To the reader: each result here is what a machine-learned model estimates the named functional would give, not a calculation or measurement. Some random noise has been added.

In the case of an interface holding 12.4 atoms/nm² of H between Na(110) and N-ended ε-TaN-type TaN(11-21) (remark: not checked against measurements), the relaxed work of separation (cost per unit area of detaching the film, with the impurity on the more favourable face) from surrogate r2SCAN is 1.00 J/m2.
Surrogate r2SCAN bulk-to-interface segregation energy for substitutional Mg on the Si site sitting between the Ni5Ga3 (relaxed from COD 1523251) film and the Si(111) surface (remark: an idealized interface): -2.79 eV.
With exchange and correlation described by surrogate HSE06, the neutral-pair binding energy (positive when the pair is more stable than its separate neutral parts) for a single Cr atom replacing Ge paired with the Co-on-Ge substitution at nearest-neighbour distance in Ge is 1.0 eV.
For the interfacial work of separation (both surfaces relaxed, impurity retained by the one that binds it more strongly) for TiO2-ended cubic perovskite-type SrTiO3(001) coated with NiAl(110), with 11.0 atoms/nm² of S at the boundary (remark: this method failed a lab check: a work of adhesion's change between two substrates), the surrogate r2SCAN+rVV10 value is about 0.5 J/m2.
Entry for substitutional S on the O site as a nearest neighbour of F at an interstitial site in SnO (P4/nmm): surrogate HSE06 binding energy (separated minus paired, all defects neutral) = 0.33 eV.
Using surrogate r2SCAN, we find that the segregation energy (dopant energy at the best interface site minus that inside the semiconductor) for an extra Sc atom between lattice sites at the interface of amorphous AlO1.29N0.14 on Si(001) (remark: an idealized interface; a learned potential made the glass) is -1.9 eV.
For a complex of the Sc interstitial and the Be-on-C substitution at nearest-neighbour separation in diamond, the surrogate HSE06 defect-pair binding energy (all species neutral, positive for attraction) is 8.99 eV.
The entry for Au(001) in contact with β-gallia-type Ga2O3(010) across an interface containing 2.9 atoms of Al per square nanometre (remark: this method failed a lab check: a work of adhesion's change between two substrates) records the surrogate r2SCAN+rVV10 work of adhesion (energy per area to part the interface into relaxed surfaces, leaving the impurity where the energy is lower) as 2.2 J/m2.
The entry for the first-neighbour pair formed by a single Zn atom replacing Ga and Al at a site normally held by Ga in wurtzite GaN (remark: all defects neutral) records the surrogate HSE06 pairwise binding energy as 1.1 eV.
System: interstitial Ru next to the Na_i defect in germanium (remark: all defects neutral); functional: surrogate HSE06; binding energy: 0.88 eV.
System: a vacancy decorated with three S on adjacent substitutional sites in germanium; functional: surrogate HSE06; full dissociation energy (cost of separating the cluster into a vacancy and individual dopants, all neutral): about 6.5 eV.
Density functional theory with surrogate HSE06 puts the defect-pair binding energy (all species neutral, positive for attraction) for the 1NN complex of interstitial Ag with one Cr atom in an interstitial position in zinc-blende BAs at 0.8 eV.
When the Co interstitial paired with an extra Ta atom between lattice sites at nearest-neighbour distance in zinc-blende ZnSe is treated with surrogate HSE06, the neutral-pair binding energy is 1.99 eV.
According to surrogate r2SCAN, the relaxed work of adhesion for the CuAu(101)/TaSi2(11-21) (C40 structure) stack with F impurities at 6.1e14 cm⁻² between the layers (remark: not checked against measurements) equals about 0.59 J/m2.
In the case of a single Al atom replacing Ge and Li occupying one Ge site side by side in SiGe (remark: all defects neutral), the defect-pair binding energy from surrogate HSE06 is 0.6 eV.
With exchange and correlation described by surrogate HSE06, the pairing energy (isolated neutral defects minus neutral pair, positive if bound) for Cu on the Ge sublattice adjacent to Cr occupying one Si site in SiGe (F-43m) is 0.89 eV.
Note on the nearest-neighbour pair of substitutional Fe on the Ge site and Bi on the Ge sublattice in Ge (Fd-3m): association energy (energy released on pairing, with all species neutral) with surrogate HSE06 is 1.6 eV.
